Estimates for ideal, clean interfaces

With surrogate r²SCAN+rVV10, we obtain for cubic V₃Si (110)/AlB2-type YSi₂ (10-10) a work of interfacial separation of 4.85 J m-2.

With surrogate r²SCAN+rVV10, we obtain for tetragonal ThOTe (001)/hexagonal YCuO₂ (11-20) a work of interfacial separation of 0.42 J m-2.

Calculations on Fm-3m ThSe(100) on R-3m KSmS2(10-14) with surrogate r²SCAN+rVV10 (remark: this method failed a lab check: work of separation) yield a work of interfacial separation of 1.12 J m-2.

Calculations on Fd-3m Bi2Ir2O7(100) on Fm-3m RbI(100) with surrogate r²SCAN+rVV10 (remark: this method failed a lab check: work of separation) yield a work of interfacial separation of 0.44 J m-2.

Calculations on hexagonal Zr (10-11)/orthorhombic Rb₂PtS₂ (011) with surrogate r²SCAN+rVV10 (remark: this method failed a lab check: work of separation) yield a work of interfacial separation of 1.25 J m-2.

With surrogate r²SCAN+rVV10, we obtain for γ-Sr₂GeSe₄ (100)/monoclinic Cu₂SiS₃ (010) a work of interfacial separation of 0.56 J m-2.

With surrogate r²SCAN+rVV10, we obtain for cubic Cu₃NbSe₄ (110)/tetragonal CuInS₂ (110) a work of interfacial separation of 0.75 J m-2.

With surrogate r²SCAN+rVV10, we obtain for Fm-3m Co2FeAl(100) on I4/mcm Mo2B(001) a work of interfacial separation of 5.52 J m-2.

Calculations on tetragonal Mo₂B (001)/α-Pt₂Si (100) with surrogate r²SCAN+rVV10 yield a work of interfacial separation of 4.31 J m-2.

With surrogate r²SCAN+rVV10, we obtain for Fd-3m LuRh2(110) on I-42d CuAlTe2(110) (remark: this method failed a lab check: work of separation) a work of interfacial separation of 2.19 J m-2.

With surrogate r²SCAN+rVV10, we obtain for cubic ScSe (100)/orthorhombic Si₂N₂O (110) (remark: this method failed a lab check: work of separation) a work of interfacial separation of 1.57 J m-2.

Calculations on Pm-3m ScPt3(110) on P4/mbm V3B2(201) with surrogate r²SCAN+rVV10 yield a work of interfacial separation of 4.97 J m-2.